Predictions of a model fitted to DFT for materials that may not exist (not first-principles results).

Cu3GaAg (Cm) | ML-r²SCAN | minimum plasma energy ħω_p: 6.70 eV
Mg4Al3Ge9 (P4_2mc) | ML-r²SCAN | minimum plasma energy ħω_p: 2.02 eV
Mg4FeCoGe4 (Cmm2) | ML-r²SCAN | minimum plasma energy ħω_p: 1.81 eV
V4Ta2Si3C3 (C2/c) | ML-r²SCAN | minimum plasma energy ħω_p: 2.96 eV
Sc2Ni12Mg7 (P-3) | ML-r²SCAN | minimum plasma energy ħω_p: 2.88 eV
Ti2VPt (P4/mmm) | ML-r²SCAN | minimum plasma energy ħω_p: 2.96 eV
Zn2Ge (Imm2) | ML-r²SCAN | minimum plasma energy ħω_p: 4.20 eV
Sn8CuAl2 (C2/m) | ML-r²SCAN | minimum plasma energy ħω_p: 4.31 eV
Sc2Ni2In (P4_2/mnm) | ML-r²SCAN | minimum plasma energy ħω_p: 2.91 eV
Mn6Nb3Zn10In5Fe12 (Pmn2_1) | ML-r²SCAN | minimum plasma energy ħω_p: 1.58 eV
V4TaRu5 (P4/mmm) | ML-r²SCAN | minimum plasma energy ħω_p: 2.76 eV
Co3ZnSi6 (R-3m) | ML-r²SCAN | minimum plasma energy ħω_p: 3.22 eV
HfMnB4 (Cmmm) | ML-r²SCAN | minimum plasma energy ħω_p: 2.25 eV
Pd8Te2S (C2/m) | ML-r²SCAN | minimum plasma energy ħω_p: 2.61 eV
SrBCr2Se8 (Cm) | ML-r2SCAN+U | minimum plasma energy ħω_p: 0.51 eV
BaY10Zn2 (Fmmm) | ML-r²SCAN | minimum plasma energy ħω_p: 1.12 eV
Zr6RuSe2 (P-62m) | ML-r²SCAN | minimum plasma energy ħω_p: 2.14 eV
Sr4Mg4Al6Cu5 (P4/m) | ML-r²SCAN | minimum plasma energy ħω_p: 3.14 eV
Ni5GaCl (P4/mmm) | ML-r²SCAN | minimum plasma energy ħω_p: 1.92 eV
CaLaHgIr2Pd (C2/m) | ML-r²SCAN | minimum plasma energy ħω_p: 2.34 eV
Sn3Sb9Pd8Pt4 (P2/m) | ML-r²SCAN | minimum plasma energy ħω_p: 3.05 eV
TaRu5Au2 (I4/mmm) | ML-r²SCAN | minimum plasma energy ħω_p: 3.76 eV
OsVPt2C (P4/mmm) | ML-r²SCAN | minimum plasma energy ħω_p: 3.74 eV
La3Rh2Fe2Ge2Si2 (Immm) | ML-r²SCAN | minimum plasma energy ħω_p: 1.34 eV
La2In3ZnRu4 (P-4m2) | ML-r²SCAN | minimum plasma energy ħω_p: 2.24 eV
AcAl6Co6Ge6 (Immm) | ML-r²SCAN | minimum plasma energy ħω_p: 1.69 eV
Ca2Al4Cu3Ni2Ag3 (P-4m2) | ML-r²SCAN | minimum plasma energy ħω_p: 4.09 eV
La4Bi2TeSe (P2/m) | ML-r2SCAN+rVV10 | minimum plasma energy ħω_p: 3.30 eV
BaCuLiCo2 (R3m) | ML-r²SCAN | minimum plasma energy ħω_p: 1.18 eV
TiPtSn (P-62c) | ML-r²SCAN | minimum plasma energy ħω_p: 0.86 eV
La4NiS3 (Cmmm) | ML-r²SCAN | minimum plasma energy ħω_p: 2.07 eV
VRuAs (P-62m) | ML-r²SCAN | minimum plasma energy ħω_p: 1.37 eV